Properties predicted by machine learning (not calculations)

Q: What does ML-HSE06 give for BaMn3(As2O7)2 (space group Amm2, #38)?
A: The estimated Eg is 3.09 eV.

Q: What does ML-r2SCAN give for a (011)-oriented BaCrO4 surface (space group C2/c, #15)?
A: The ionization potential (IP) is 6.33 eV.